# Learned estimates of DFT results for materials that may not exist (not simulated directly)

Calculations on Ba3(PO4)2 in P21/c with ML-DFT-r2SCAN yield a predicted rate of change of the minimum vertical gap with the natural logarithm of volume of -4.69 eV.

With ML-r2SCAN+rVV10, we obtain for C26H31TaO3 in P1 a predicted rate of change of the minimum vertical gap with the natural logarithm of volume of 0.44 eV.

Calculations on triclinic Rb₂Ca₃Se₄O₁₂ in P1̄, triclinic with ML-DFT-r2SCAN yield a predicted rate of change of the minimum vertical gap with the natural logarithm of volume of 1.07 eV.

With ML-DFT-r2SCAN, we obtain for cubic PbSi₁₅F₆₄ in P4̄3m, cubic a predicted rate of change of the minimum vertical gap with the natural logarithm of volume of -0.80 eV.

With ML-r2SCAN+rVV10, we obtain for monoclinic LiBSe₃ in P2₁/c, monoclinic a predicted rate of change of the minimum vertical gap with the natural logarithm of volume of 0.87 eV.

Calculations on cubic Y₂As₂O₇ in Fd3̄m, cubic with ML-r2SCAN+U yield a predicted rate of change of the minimum vertical gap with the natural logarithm of volume of -2.67 eV.

Calculations on LaGa2AlS6 in C2/c with ML-DFT-r2SCAN yield a predicted rate of change of the minimum vertical gap with the natural logarithm of volume of -0.23 eV.

Calculations on monoclinic lithium barium gallium antimonide (LiBa₄GaSb₄) in P2₁, monoclinic with ML-r2SCAN+rVV10 yield a predicted rate of change of the minimum vertical gap with the natural logarithm of volume of 1.19 eV.

Calculations on monoclinic C₃H₅PO₃ in P2₁/c, monoclinic with ML-r2SCAN+rVV10 yield a predicted rate of change of the minimum vertical gap with the natural logarithm of volume of 0.28 eV.

Calculations on tetragonal copper zinc rhodium fluoride (CuZnRhF₆) in P4₂nm, tetragonal with ML-DFT-r2SCAN yield a predicted rate of change of the minimum vertical gap with the natural logarithm of volume of -0.89 eV.

With ML-r2SCAN+rVV10, we obtain for monoclinic potassium lanthanum protactinium sulfide (K₂La₂PaS₆) in C2/m, monoclinic a predicted rate of change of the minimum vertical gap with the natural logarithm of volume of 1.51 eV.

Calculations on monoclinic Ag₂B₂SeS₃ in C2, monoclinic with ML-DFT-r2SCAN yield a predicted rate of change of the minimum vertical gap with the natural logarithm of volume of 1.04 eV.

Calculations on orthorhombic Cs₄Te₁₅Pt₇O₄₀ in Pca2₁, orthorhombic with ML-r2SCAN+rVV10 yield a predicted rate of change of the minimum vertical gap with the natural logarithm of volume of 0.47 eV.

Calculations on C4H4AtKO5 in P21/c with ML-r2SCAN+rVV10 yield a predicted rate of change of the minimum vertical gap with the natural logarithm of volume of 0.76 eV.

With ML-r2SCAN+rVV10, we obtain for Pd3P2S8 in P-3m1 a predicted rate of change of the minimum vertical gap with the natural logarithm of volume of 2.29 eV.